Estimated by a model fitted to DFT

SiGe, ordered as zinc blende (the real alloy is random), interstitial Mn atom in charge state -1 by surrogate HSE06 => long-range migration barrier 0.89 eV
GaSb (F-43m), migration of interstitial Ni, zinc-blende, charge +1 by ML-estimated HSE06 => energy barrier for diffusion (excluding formation) 0.32 eV
Al2O3 (C2/m), migration of interstitial C, θ-phase, charge 0 by ML-predicted r2SCAN => migration barrier 1.5 eV
InGaZnO4 (P2/m), migration of interstitial Te, ordered crystalline, charge 0 by estimated HSE06 => long-range migration barrier 0.68 eV